a-Si₈Sb₁₃Te₇₉ (at.%) | ML-DFT (r2SCAN) (remark: a learned potential made the glass) | low-frequency dielectric constant: 32.0
RbKNbF₆ (0001) surface in #163, from the bulk band edges | ML-r²SCAN+rVV10 | E_vac − E_VBM: 2.86 eV
Fm-3m PbF2(110) on Fm-3m KI(110), fit 4 | ML-r²SCAN+rVV10 with HSE06 band edges | band offset VBM(film) − VBM(substrate): -1.50 eV
Mg₈GeSi₃O₁₆ in #8 | ML-hybrid DFT (HSE06) | predicted energy gap: 6.09 eV
Mn3WO6 in R3 | ML-r²SCAN+U | predicted energy gap: 2.17 eV
Mg2GeO4 in Fd-3m, As on Ge's site | ML-DD-RSH-CAM (remark: further charges may be stable) | transition level ε(+/0) measured from the VBM: 5.41 eV
a-Y₃₅Ge₁₀Te₅₅ (at.%) | ML-r²SCAN+rVV10 (remark: a learned potential made the glass) | formation energy: -0.97 eV atom⁻¹
YTiC₂ in #85 | ML-DFT (r2SCAN) | predicted energy gap: 0.00 eV
TiW2Sn in P4/nmm, (001) surface | ML-DFT (PBEsol) | specific surface energy: 0.39 J/m2
hafnium carbide/gallium arsenide (110) metal-semiconductor junction | ML-DFT (r2SCAN) | interface energy E_int: 0.73 J/m2
K₅Bi₄SbS₁₀ in #166 | ML-r²SCAN and r²SCAN+rVV10 | ε_inf: 7.50
KSrBeBr5 in C2/c | ML-r²SCAN+rVV10 | predicted energy gap: 5.13 eV